Surrogate-model predictions

With surrogate r2SCAN+rVV10, we obtain for hexagonal Zn(0001)/cubic BaSnO3(110) (remark: this method failed a lab check: work of separation) a work of separation W_sep of 1.08 J/m². Calculations on tetragonal TiAl3(001)/tetragonal TaAs(001) with surrogate r2SCAN+rVV10 yield a work of separation W_sep of 4.39 J/m². With surrogate r2SCAN+rVV10, we obtain for cubic TiW(111) [bcc (111)]/tetragonal WB(001) a work of separation W_sep of 4.65 J/m². With surrogate r2SCAN+rVV10, we obtain for tetragonal Pd4Se(001)/AlB2-type ThNi2(10-10) a work of separation W_sep of 3.99 J/m². Calculations on Cmcm ZrSi(001) on P-62m Pd2Si(11-21) with surrogate r2SCAN+rVV10 yield a work of separation W_sep of 2.97 J/m². Calculations on Pbca ZnAs(010) on Cmme Pb2OClF(010) with surrogate r2SCAN+rVV10 yield a work of separation W_sep of 0.35 J/m². With surrogate r2SCAN+rVV10, we obtain for cubic MgAu(110)/stannite Ag2ZnSnS4(001) (remark: this method failed a lab check: work of separation) a work of separation W_sep of 0.97 J/m². Calculations on hexagonal MgB2(10-10)/trigonal Ag2F(10-10) with surrogate r2SCAN+rVV10 yield a work of separation W_sep of 2.95 J/m². Calculations on orthorhombic IrSi(011)/hexagonal ScB2(11-20) with surrogate r2SCAN+rVV10 yield a work of separation W_sep of 4.78 J/m². Calculations on ZrSi2-type HfGe2(010)/cubic LaZn(111) with surrogate r2SCAN+rVV10 yield a work of separation W_sep of 2.46 J/m². With surrogate r2SCAN+rVV10, we obtain for orthorhombic InPO4(011)/HfO2(010) (Pbca) a work of separation W_sep of 1.78 J/m². With surrogate r2SCAN+rVV10, we obtain for rhombohedral TlErS2(0001)/rhombohedral Sr2NI(0001) a work of separation W_sep of 0.27 J/m². With surrogate r2SCAN+rVV10, we obtain for cubic Y2Ti2O7(110)/SiO2(100) (I-42d) a work of separation W_sep of 1.76 J/m². Calculations on oP10-CrB4(101)/cubic YPd3(110) with surrogate r2SCAN+rVV10 yield a work of separation W_sep of 3.14 J/m². Calculations on chalcopyrite-type CuPN2(110)/trigonal Er2O2Se(0001) with surrogate r2SCAN+rVV10 yield a work of separation W_sep of 1.63 J/m². Calculations on Fm-3m Co(111) on P6322 BaAl2O4(0001) with surrogate r2SCAN+rVV10 (remark: this method failed a lab check: work of separation) yield a work of separation W_sep of 1.2 J/m². Calculations on Pnma SrCO3(001) on R-3m Ba3As2O8(0001) with surrogate r2SCAN+rVV10 yield a work of separation W_sep of 1 J/m². Calculations on rhombohedral Zr3O(10-11)/CsCl-type NdZn(110) with surrogate r2SCAN+rVV10 yield a work of separation W_sep of 2.54 J/m². With surrogate r2SCAN+rVV10, we obtain for cubic Ir(110)/hexagonal NbN(10-10) a work of separation W_sep of 3.19 J/m². With surrogate r2SCAN+rVV10, we obtain for CuZn(110) on top of SnO2(101) (remark: this method failed a lab check: a work of adhesion's change between two substrates) a work of separation W_sep of 1.78 J/m². With surrogate r2SCAN+rVV10, we obtain for Pm-3m TiRe(110) on R-3m KYS2(10-14) (remark: this method failed a lab check: work of separation) a work of separation W_sep of 1.49 J/m². Calculations on hexagonal Nb2AlC(0001)/tetragonal CaMoO4(101) with surrogate r2SCAN+rVV10 (remark: this method failed a lab check: work of separation) yield a work of separation W_sep of 1.99 J/m². With surrogate r2SCAN+rVV10, we obtain for hexagonal Pd2Si(10-10)/hexagonal Nb2GaC(0001) a work of separation W_sep of 4.36 J/m². With surrogate r2SCAN+rVV10, we obtain for bcc K(110)/CsCl-type TmTl(110) a work of separation W_sep of 0.78 J/m².